Machine-learning estimates, not calculations

Within estimated r²SCAN+rVV10, Pd(001) on TiSi(001) (FeB structure) (remark: this method has passed no lab check, and failed one on pairs that react) is found to have an interface separation energy of 4.18 J m-2.

Within estimated r²SCAN+rVV10, VIr₃(100)/ScPt(110) is found to have a work of separation per unit area of 4.38 J m-2.

Ir(111) deposited on WSi₂(110) was studied in estimated r²SCAN+rVV10 (remark: this method has passed no lab check, and failed one on pairs that react), where its interface separation energy equals 4.75 J m-2.

Within estimated r²SCAN+rVV10, Pm-3m LaMg(100) on Fd-3m SrPd2(110) is found to have a work of separation per unit area of 2.76 J m-2.

Within estimated r²SCAN+rVV10, AcH₂(111)/InAs(110) (remark: this method failed a lab check: work of separation) is found to have a work of separation per unit area of 1.17 J m-2.

Pm(0001)/TiPtSn(110) was studied in estimated r²SCAN+rVV10 (remark: this method failed a lab check: work of separation), where its work of separation per unit area equals 2.91 J m-2.

RhTe(10-11)/HgF₂(100) was studied in estimated r²SCAN+rVV10 (remark: this method failed a lab check: work of separation), where its work of separation per unit area equals 1.22 J m-2.

fcc Co(111)/SnWO₄(010) was studied in estimated r²SCAN+rVV10 (remark: this method failed a lab check: work of separation), where its work of separation per unit area equals 0.99 J m-2.

Cd(0001) deposited on NaCl(110) was studied in estimated r²SCAN+rVV10 (remark: this method failed a lab check: a work of adhesion's change between two substrates), where its interface separation energy equals 0.34 J m-2.

Within estimated r²SCAN+rVV10, P63/mmc Be(10-11) on P63/mcm Zr5Al3C(10-10) is found to have a work of separation per unit area of 3.07 J m-2.

TiN(001) deposited on NiSi(210) was studied in estimated r²SCAN+rVV10 (remark: this method has passed no lab check, and failed one on pairs that react), where its interface separation energy equals 1.86 J m-2.

MgAg(100)/KO(110) was studied in estimated r²SCAN+rVV10 (remark: this method failed a lab check: work of separation), where its work of separation per unit area equals 0.76 J m-2.

Within estimated r²SCAN+rVV10, LiTl(100)/Cu₃Ge(100) is found to have a work of separation per unit area of 1.57 J m-2.

Mo₂C(101)/Hf₃Te₂(001) was studied in estimated r²SCAN+rVV10, where its work of separation per unit area equals 1.47 J m-2.

MoP(0001)/Na₂Se(110) was studied in estimated r²SCAN+rVV10 (remark: this method failed a lab check: work of separation), where its work of separation per unit area equals 1.31 J m-2.

SrO(100)/SrWO₄(112) was studied in estimated r²SCAN+rVV10, where its work of separation per unit area equals 0.69 J m-2.

Fm-3m HoTe(100) on Pnma CoB(001) was studied in estimated r²SCAN+rVV10, where its work of separation per unit area equals 2.14 J m-2.

Within estimated r²SCAN+rVV10, Hf₂N₂S(01-11)/BeSe(110) is found to have a work of separation per unit area of 0.94 J m-2.

Ti(10-11)/hexagonal MoS₂(0001) was studied in estimated r²SCAN+rVV10 (remark: this method failed a lab check: work of separation), where its work of separation per unit area equals 2.67 J m-2.

Within estimated r²SCAN+rVV10, AlF₃(11-20)/AlAs(110) is found to have a work of separation per unit area of 0.79 J m-2.

Within estimated r²SCAN+rVV10, ScSb(100)/ZnF₂(100) (remark: this method failed a lab check: work of separation) is found to have a work of separation per unit area of 0.89 J m-2.

Within estimated r²SCAN+rVV10, TaB(010)/HfB₂(0001) is found to have a work of separation per unit area of 5.89 J m-2.

Within estimated r²SCAN+rVV10, Ca₃PN(110)/CsHgF₃(110) is found to have a work of separation per unit area of 2.18 J m-2.

VH₂(110)/Ta(110) was studied in estimated r²SCAN+rVV10, where its work of separation per unit area equals 4.14 J m-2.